Surrogate-model predictions

ML-r2SCAN+rVV10 predicts that a tetragonal SrTiN2 (001)/cubic zirconium oxysulfide (100) stack has an ideal work of separation (W_sep) of 2.07 J/m2.

ML-r2SCAN+rVV10 predicts that a hexagonal titanium monoselenide (10-10)/trigonal zirconium diselenide (0001) stack (remark: this method failed a lab check: work of separation) has an ideal work of separation (W_sep) of 0.3 J/m2.

ML-r2SCAN+rVV10 gives Cu(111) on LaPO4(010) (monazite structure) (remark: this method failed a lab check: a work of adhesion's change between two substrates) a separation work of 0.58 J/m2.

ML-r2SCAN+rVV10 predicts that an orthorhombic Nb2B3 (010)/monoclinic CuNbO3 (110) stack (remark: this method failed a lab check: work of separation) has an ideal work of separation (W_sep) of 2.83 J/m2.

ML-r2SCAN+rVV10 gives Pm-3m TiIr3(110) on F-43m Li2AgSb(100) (remark: this method failed a lab check: work of separation) an ideal work of separation (W_sep) of 2.7 J/m2.

ML-r2SCAN+rVV10 gives a tetragonal ditantalum silicide (101)/α-Ti2Se (100) stack an ideal work of separation (W_sep) of 3.29 J/m2.

ML-r2SCAN+rVV10 predicts that R-3m PtCoO2(0001) on P42/mnm MoO2(100) has an ideal work of separation (W_sep) of 3.42 J/m2.

ML-r2SCAN+rVV10 gives a tetragonal ditantalum silicide (112)/α-Pa (101) stack an ideal work of separation (W_sep) of 4.12 J/m2.